Properties predicted by machine learning for possibly hypothetical materials:

RhPd₆IrZn₆Mn₂ (space group Amm2) was studied in ML-DFT (r2SCAN), where its maximum spin moment within an atomic sphere equals 4.03 Bohr magnetons.
GaZn₂MnS (space group C2/m) was studied in ML-DFT (r2SCAN), where its maximum spin moment within an atomic sphere equals 3.52 Bohr magnetons.
Within ML-DFT (r2SCAN), Ir₄Cr (space group Immm) is found to have a maximum spin moment within an atomic sphere of 2.39 Bohr magnetons.
ordered Mn₃Zn₀.₅Mg₀.₅ (space group P4/mmm) was studied in ML-DFT (r2SCAN), where its maximum spin moment within an atomic sphere equals 3.86 Bohr magnetons.
LiCrIr2O6 (space group P21/c) was studied in ML-r2SCAN+U, where its maximum spin moment within an atomic sphere equals 2.46 Bohr magnetons.
GaZr₃Ce₂Ca₅N₁₁ (space group P1) was studied in ML-DFT (r2SCAN), where its maximum spin moment within an atomic sphere equals 0.59 Bohr magnetons.
Sr7Zn7Ni4Au2 (space group R-3c) was studied in ML-DFT (r2SCAN), where its maximum spin moment within an atomic sphere equals 0.23 Bohr magnetons.
Within ML-DFT (r2SCAN), Y3Hf3MnAu2 (space group P3m1) is found to have a maximum spin moment within an atomic sphere of 3.34 Bohr magnetons.
RhMnCd₄O₆ (space group C2) was studied in ML-r2SCAN+U, where its maximum spin moment within an atomic sphere equals 3.78 Bohr magnetons.
Within ML-DFT (r2SCAN), RhIr₃Ti₁₆Th₄ (space group R3m) is found to have a maximum spin moment within an atomic sphere of 0.48 Bohr magnetons.
Ni₃V₂Si (space group R3̄m) was studied in ML-DFT (r2SCAN), where its maximum spin moment within an atomic sphere equals 1.53 Bohr magnetons.
Cu₃CsO₂ (space group R3̄m) was studied in ML-r2SCAN+U, where its maximum spin moment within an atomic sphere equals 0.64 Bohr magnetons.
Within ML-DFT (r2SCAN), Mn3Al6Fe4Ni4Rh (space group I-4m2) is found to have a maximum spin moment within an atomic sphere of 3.52 Bohr magnetons.
AuMnLa (space group Imma) was studied in ML-DFT (r2SCAN), where its maximum spin moment within an atomic sphere equals 4.08 Bohr magnetons.
Within ML-DFT (r2SCAN), Co₂RuGa (space group P4/mmm) is found to have a maximum spin moment within an atomic sphere of 1.83 Bohr magnetons.
Within ML-DFT (r2SCAN), NiCu5Zn4 (space group P4/mmm) is found to have a maximum spin moment within an atomic sphere of 0.47 Bohr magnetons.
ScCu7SbIrO9 (space group P-3m1) was studied in ML-DFT (r2SCAN), where its maximum spin moment within an atomic sphere equals 0.42 Bohr magnetons.
Within ML-r2SCAN+rVV10, Mn₂SrTe₃ (space group Cmcm) is found to have a maximum spin moment within an atomic sphere of 4.28 Bohr magnetons.
Within ML-DFT (r2SCAN), In3CrSc3S8 (space group Amm2) is found to have a maximum spin moment within an atomic sphere of 3.18 Bohr magnetons.
Within ML-r2SCAN+U, Rb2CoS3 (space group Cmce) is found to have a maximum spin moment within an atomic sphere of 2.46 Bohr magnetons.
Within ML-DFT (r2SCAN), AlFe₄Mn (space group Pmma) is found to have a maximum spin moment within an atomic sphere of 3.28 Bohr magnetons.
Within ML-r2SCAN+U, GdLaCaCs₂O₇ (space group Imm2) is found to have a maximum spin moment within an atomic sphere of 6.78 Bohr magnetons.
MnMg₄C₁₀ (space group Pbca) was studied in ML-DFT (r2SCAN), where its maximum spin moment within an atomic sphere equals 2.60 Bohr magnetons.
Within ML-r2SCAN+U, Sm2CuSnO6 (space group P21/c) (remark: 4f moments left out) is found to have a maximum spin moment within an atomic sphere of 0.72 Bohr magnetons.
Within ML-DFT (r2SCAN), ZnRhRu (space group Cm) is found to have a maximum spin moment within an atomic sphere of 0.51 Bohr magnetons.
CsHfMo₂O₈ (space group C2/m) was studied in ML-r2SCAN+U, where its maximum spin moment within an atomic sphere equals 0.31 Bohr magnetons.
SbIn₂CrS₆ (space group P2₁/m) was studied in ML-r2SCAN+rVV10, where its maximum spin moment within an atomic sphere equals 2.74 Bohr magnetons.
TiAlCr₄N₂ (space group P6̄m2) was studied in ML-DFT (r2SCAN), where its maximum spin moment within an atomic sphere equals 2.12 Bohr magnetons.
MoFe₂O₆ (space group Pnnm) was studied in ML-r2SCAN+U, where its maximum spin moment within an atomic sphere equals 3.91 Bohr magnetons.
SnCu₂Te₄ (space group I4̄2m) was studied in ML-r2SCAN+rVV10, where its maximum spin moment within an atomic sphere equals 0.30 Bohr magnetons.
TaFeCaP₂ (space group Cmmm) was studied in ML-DFT (r2SCAN), where its maximum spin moment within an atomic sphere equals 1.95 Bohr magnetons.
Ga₈Ir₄Zr₃ (space group Pm3̄m) was studied in ML-DFT (r2SCAN), where its maximum spin moment within an atomic sphere equals 0.27 Bohr magnetons.